Learned estimates of DFT results for possibly hypothetical materials (not calculations)

Calculations on Rb2SbBr3F2 (space group P-1) with ML-r²SCAN+rVV10 yield a predicted hydrostatic deformation potential of the gap (dE_g/dlnV) of 1.3 eV.
Calculations on MgO$_{7}$RaV$_{2}$ (space group P2$_{1}$/c, #14) with ML-DFT-r2SCAN yield a predicted hydrostatic deformation potential of the gap (dE_g/dlnV) of -0.4 eV.
With ML-DFT-r2SCAN, we obtain for AuS$_{7}$Sm$_{3}$Sn (space group P6$_{3}$, #173) (remark: 4f levels left out) a predicted hydrostatic deformation potential of the gap (dE_g/dlnV) of -1.0 eV.
With ML-r²SCAN+rVV10, we obtain for AgLi$_{2}$Sb (space group Cmcm, #63) a predicted hydrostatic deformation potential of the gap (dE_g/dlnV) of 1.9 eV.